orthorhombic Nb5B6 (010)/cubic ZnF2 (111) interface; ML-r²SCAN+rVV10 (remark: this method failed a lab check); W_sep 1.80 J/m²
PtSiO3 (C2/m), fluorine dopant on an oxygen site (F_O); ML-DD-RSH-CAM (remark: further charges may be stable); (-/0) charge transition level above the VBM 3.39 eV
GaAs–Zn0.5625Cd0.4375S0.9375Te0.0625 heterointerface, strained to Si0.875Ge0.125 (110); ML-HSE06+SOC (remark: this method failed a lab check); barrier height for holes going from GaAs to Zn0.5625Cd0.4375S0.9375Te0.0625 1.24 eV
SbCrO3 (R3c); ML-r²SCAN+U; bulk modulus K 118 GPa
Al2BaSb2O7 (R32); ML-r²SCAN+rVV10; estimated electronic band gap 3.73 eV
Cr4Ir5Zn (P4/mmm); ML-r2SCAN meta-GGA; shear modulus 131 GPa
CoSF (P2/m); ML-r2SCAN meta-GGA; bulk modulus K 103 GPa
amorphous Sb18Al10Ti72; ML-r²SCAN+rVV10 (remark: a learned potential made the glass); density 4.95 g/cc
Bi2TeSe3O15 (R-3); ML-r2SCAN meta-GGA; average electron effective mass 1.12 m_0
amorphous Te47Zn40Ir13 oxide; ML-r2SCAN meta-GGA (remark: a learned potential made the glass); static relative permittivity 16.5
a-Zr0.51W0.26Ga0.19Hf0.04O2.165; ML-r2SCAN meta-GGA (remark: a learned potential made the glass); static relative permittivity 16.5
TaCr6Ge6 (Amm2), Cr and Ge on each other's sites, charge: 0; ML-r2SCAN meta-GGA; site-exchange energy for two neighboring atoms 2.01 eV
Tb4Mn3CaC8 (R-3m), neutral vacant carbon site (Vac_C), C-rich growth conditions; ML-r2SCAN meta-GGA; defect formation energy 0.87 eV
Hf6Zr6ScAlSb4 (Fm-3m); ML-r2SCAN meta-GGA; bulk modulus K 110 GPa
Pa-3 SrN2O6(110) on Fd-3m Ge(100), fit 4; ML-r²SCAN+rVV10 with HSE06 band edges; barrier height for holes going from SrN2O6 to Ge -5.08 eV
ordered In0.75Al0.25P (P-43m), magnesium dopant on an indium site (Mg_In); ML-HSE06 hybrid DFT (remark: further charges may be stable); (-/0) charge transition level above the VBM 0.07 eV